Within ML-r²SCAN+rVV10 with HSE06 band edges, a substitutional Mg impurity at the Dy site in rhombohedral RbDyS2 [R-3m] (in the growth that favours it most) (remark: further charges may be stable) is found to have an E_form (E_F at midgap) of 0.26 eV.
the rhombohedral CoHfO3 (01-18) surface [R-3c] (from the bulk band edges) was studied in ML-r²SCAN+U, where its ionization potential equals 6.30 eV.
Within ML-r²SCAN, orthorhombic ZnIn2GeAs4 [Pna21] is found to have an estimated E_gap of 0.37 eV.
monoclinic Sr3B2Se6 [C2/c] was studied in ML-r²SCAN and r²SCAN+rVV10, where its static relative permittivity equals 9.6.
Within ML-GGA-PBEsol, tetragonal LiZr3N4 [I4/mmm] is found to have an estimated E_gap of 0.00 eV.
Within ML-r²SCAN+D3, a-Ge0.17Sb0.05S0.78 (remark: a learned potential made the glass) is found to have a formation energy per atom of -0.12 eV atom⁻¹.
CaAl2V3InGaO14 [P-1] was studied in ML-HSE, where its ε_∞ equals 3.89.
A substitutional Li impurity at the Zn site in orthorhombic Cd2ZnTe2Se [Cmc21] was studied in ML-DD-RSH-CAM (remark: further charges may be stable), where its transition level ε(0/1-) measured from the VBM equals 0.06 eV.